Task: estimate the ML-r²SCAN result for Ti<sub>5</sub>V<sub>4</sub>Si<sub>2</sub>Ni<sub>2</sub>Rh in P1, triclinic.
Answer: plasma frequency 1.8 eV

Q: What does ML-r²SCAN+rVV10 give for C-Si-O-H glass (28 at.% Si, 10 at.% O and 5 at.% H, balance C, mass density 2.317 g cm⁻³) (remark: a learned potential made the glass)?
A: The formation energy is 0.0 eV/atom.

Q: What does ML-r²SCAN+rVV10 give for PtSe<sub>2</sub> (0001) [P-3m1] on top of FeCo (110) [Pm-3m], lattice match 2 (remark: this method failed a lab check)?
A: The work of separation is 1.6 J/m².

Q: What does ML-r²SCAN+rVV10 with HSE06 band edges give for a mercury vacancy in Cd<sub>3</sub>HgTe<sub>4</sub> in P-43m, cubic (in the growth that favours it most) (remark: further charges may be stable)?
A: The formation energy with Fermi level in mid gap is 1.3 eV.